Estimated by a model fitted to DFT

| crystal | method | remark | work of separation [J/m²] |
|---|---|---|---|
| full-Heusler Co2MnSn (111) on hexagonal HfB2 (0001) | estimated r²SCAN+rVV10 | - | 5 |
| P4/mbm Mo3B2(100) on Cmcm SrSn(010) | estimated r²SCAN+rVV10 | - | 1.8 |
| Im-3m Nb(110) on R3c BiFeO3(11-20) | estimated r²SCAN+rVV10 | this method failed a lab check: work of separation | 3.9 |
| OsO2 (110) with a TiAl (101) overlayer | estimated r²SCAN+rVV10 | this method has passed no lab check, and failed one on pairs that react | 4.2 |